Machine-learning estimates for known or invented materials:

ML-r2SCAN+D3 gives amorphous germanium-arsenic-tellurium (6 at.% Ge, 19 at.% As and 75 at.% Te) (remark: a learned potential made the glass) a formation energy of 0.11 eV/atom.